Estimates from a network trained on simulations (not simulated directly).

## hexagonal La(0001)/hexagonal Mn5Ge3(0001)
ML-r²SCAN+rVV10 results
remark: this method failed a lab check
work of separation: 2.5 J/m²

## a-Ge-Ta-O-N (cation ratio Ge:Ta = 62:38, N/(N+O) = 0.06)
ML-r2SCAN results
remark: a learned potential made the glass
formation energy: -2.3 eV/atom